Surrogate-model predictions

## monoclinic HfO2 (P21/c), N on O's site next to a vacancy of Hf
surrogate HSE06 hybrid DFT results
remark: shallow levels aren't counted
(3-/5-) transition level above the valence band: 3.26 eV

## 4H-SiC (P63mc), Se on C's site next to a vacancy of Si
ML-estimated HSE06 hybrid DFT results
remark: shallow levels aren't counted
(1-/2-) double acceptor level above the valence band: 2.51 eV

## zincblende BN, pair made of interstitial manganese and boron-site phosphorus
ML-HSE06 hybrid DFT results
remark: shallow levels aren't counted
(2+/1+) double donor level above the valence band: 2.97 eV

## alpha-Al2O3 (R-3c), Si on Al's site next to interstitial Li
ML-HSE06 hybrid DFT results
remark: shallow levels aren't counted
(0/2-) transition level above the valence band: 7.3 eV

## monoclinic ZrO2 (P21/c, monoclinic), pair made of a zirconium vacancy and zirconium-site lanthanum
surrogate HSE06 hybrid DFT results
remark: shallow levels aren't counted
(1-/3-) transition level above the valence band: 2.13 eV

## diamond (C), pair made of titanium on a lattice site and silver on a lattice site
ML-estimated HSE06 hybrid DFT results
remark: shallow levels aren't counted
(2-/3-) triple acceptor level above the valence band: 5.3 eV

## ZB GaAs, pair made of an arsenic vacancy and gallium-site zirconium
ML-predicted HSE06 hybrid DFT results
remark: shallow levels aren't counted
(2+/0) transition level above the valence band: 0.43 eV

## wurtzite AlN (P63mc, hexagonal), pair made of aluminum-site gallium and nitrogen-site chlorine
surrogate HSE06 hybrid DFT results
remark: shallow levels aren't counted
(2+/0) transition level above the valence band: 4.51 eV

## Hf1 O4 Zr1 (Pc, monoclinic), pair made of an oxygen self-interstitial and hafnium-site calcium, an ordered alloy
estimated HSE06 hybrid DFT results
remark: shallow levels aren't counted
(0/2-) transition level above the valence band: 1.59 eV

## wurtzite GaN (P63mc, hexagonal), pair made of gallium-site zirconium and gallium-site rhenium
surrogate HSE06 hybrid DFT results
remark: shallow levels aren't counted
(1+/0) donor level above the valence band: 2.57 eV